Estimates, from a fitted model

In what follows, the ML-estimated energy gap of RbCeSiS4 (P21/m) is taken as 2.9 electron volts.
Lab notebook, p. 12: NaCdF3, ML-estimated elastic stiffness c_12 = 40.4 GPa
The accepted ML-estimated band gap energy of Tb4Ti(SO)4 is 1.0 eV.
props['Ba3MgPNbO9 (P3m1, no. 156)']['ML-estimated lattice parameter a'] = '8.12 Å'
ZrTe0.4Se3.6Cl6's ML-estimated volume per atom V₀ is 28.3 Å³.
Yes — the room-temperature ML-estimated room-temperature thermal conductivity of Ba2Rb3C6N6O6Cl is 1.85 W/(m K).
The ML-estimated energy gap characteristic of Ca2Hf2BeO7 is 6.48 eV.
Room-temperature ML-estimated formation enthalpy per atom of LaCoSe0.2985O2.6865 (Pnma): -2.6 eV/atom